# A fitted model's guesses for real and hypothetical materials (not simulated directly)

| compound | space group | functional | remark | magnetisation [T] |
|---|---|---|---|---|
| Co5Ni2Au5 | P4/mmm | ML-r²SCAN | - | 0.750 |
| WZnMnGa | F-43m | ML-r²SCAN | - | 0.379 |
| orthorhombic YFe5Mg7 | No. 44 | ML-r²SCAN | - | 0.582 |
| monoclinic V6(P3O10)(P2O7)2 | No. 11 | ML-r²SCAN+U | - | 0.095 |
| Mo3MnCo12 | P-1 | ML-r²SCAN | - | 0.881 |
| cubic IrHf7 | No. 225 | ML-r²SCAN | - | 0.022 |
| rhombohedral Zn2TiMoN4 | No. 160 | ML-r²SCAN | - | 0.014 |
| trigonal La4Zr11Mo2O14 | No. 156 | ML-r²SCAN | - | 0.012 |
| FeHfGa | Imm2 | ML-r²SCAN | - | 0.052 |
| monoclinic Cs2Ac2NpSe6 | No. 12 | ML-r²SCAN+rVV10 | - | 0.040 |
| CuMn14VO16 | Pnma | ML-r²SCAN+U | - | 0.006 |
| NiAu14Sb | Amm2 | ML-r²SCAN | - | 0.024 |
| orthorhombic RaCe2O4 | No. 63 | ML-r²SCAN | - | 0.088 |
| Fe8Hf3O18 | C2/m | ML-r²SCAN+U | - | 0.005 |
| monoclinic La3Ni4As3Se6O9 | No. 12 | ML-HSE06 | - | 0.003 |
| cubic TbFe4Cd | No. 216 | ML-r²SCAN | 4f moments left out | 1.207 |